At the ML-r2SCAN+rVV10 with HSE06 band edges level, a P63/mcm Y5Si3(0001)/Pnma BaH2(100) Schottky contact (remark: this method failed a lab check) shows an electron barrier of 1.13 eV.